Lu7ZrIn21Ag4 (space group P-31m); ML-BEEF-vdW; estimated E_gap 0.0 eV
Al2TeSO6F2 (space group P21/m); ML-TASK; estimated E_gap 5.1 eV
Ca3V5O12 (space group I41/acd); ML-r2SCAN+U; estimated E_gap 0.6 eV
Lu2CuCrO6 (space group P21/c); ML-r2SCAN+U; estimated E_gap 0.4 eV
Se17H10ClNTi4 (space group P21); ML-r2SCAN+rVV10; estimated E_gap 1.3 eV
PdVZn (space group Cm); ML-DFT-r2SCAN; estimated E_gap 0.0 eV
SrNb2O6 (space group P222); ML-r2SCAN+U; estimated E_gap 3.5 eV
Sc4TiIn6Sb4 (space group P21/m); ML-DFT-r2SCAN; estimated E_gap 0.0 eV